These calculated values have been blurred a little, so none is exact

crystal; case; method; remark; result
ferroelectric orthorhombic HfO₂; Ta substitutional on Hf next to H in an interstitial position (Ta_{Hf}–Hᵢ); approximate hybrid DFT (HSE06); "some electrons of Ta_Hf–H_i(-5) may be the host's own; some electrons of Ta_Hf(-4) may be the host's own"; complex binding energy for (Ta_{Hf}–Hᵢ)′′′′′ formed from Ta_{Hf}′′′′ + Hᵢ′ (positive if bound) 0.42 eV
α-Al₂O₃; Zn substitutional on Al next to Cu in an interstitial position (Zn_{Al}–Cuᵢ); approximate hybrid DFT (HSE06); "the host may rearrange around Zn_Al–Cu_i(-2); Zn_Al–Cu_i can rearrange into a lower defect; the host may rearrange around Cu_i(-1)"; complex binding energy for (Zn_{Al}–Cuᵢ)′′ formed from Zn_{Al}′ + Cuᵢ′ (positive if bound) 0.36 eV
4H-SiC; vanadium substitutional on Si next to H in an interstitial position; approximate hybrid DFT (HSE06); -; complex binding energy for EF = Ev + Eg/2 (positive if bound) 0.93 eV
monoclinic Ga₂O₃; Li substitutional on Ga next to a Li substitutional on Ga (Li_{Ga}–Li_{Ga}); approximate hybrid DFT (HSE06); -; complex binding energy for (Li_{Ga}–Li_{Ga})′ formed from Li_{Ga}′ + Li_{Ga}× (positive if bound) 1.21 eV